{"compound": "Ti2Ga2Ni6Ge", "space_group": "P-62m", "method": "ML-r2SCAN", "spectral width of the hyperbolic regime [eV]": 0.00}
{"compound": "In₂Rh₂Ca", "space_group": "I4/mmm", "method": "ML-r2SCAN", "ρ_0λ along the best axis [×10⁻¹⁶ Ω m²]": 18}
{"compound": "AlZnPd₂", "space_group": "Amm2", "method": "ML-r2SCAN", "interband ε_2 averaged over 800–2500 nm": 20}
{"compound": "amorphous Hf57Sr21Si17Zr5 oxide", "method": "ML-r²SCAN+rVV10", "remark": "a learned potential made the glass", "⟨CN_cation⟩": 6.0}
{"compound": "Ga₇YSe₂₀", "space_group": "Cm", "system": "point defect V_Se", "method": "ML-HSE06", "remark": "further charges may be stable", "(-1/0) charge transition level below the CBM [eV]": 0.5}
{"compound": "C₁₅H₇NO₃", "space_group": "P2₁", "method": "ML-r²SCAN+rVV10 shifted to the HSE06 gap", "predicted offset of the absorption onset above the band gap [eV]": 0.05}
{"compound": "InSn₄La₁₅", "space_group": "P4/mmm", "method": "ML-r2SCAN", "atomisation energy per atom [eV per atom]": 4.3}
{"compound": "FeCaC", "space_group": "P4/nmm", "method": "ML-r²SCAN+rVV10", "net magnetic moment μ [μ_B/atom]": 0.00}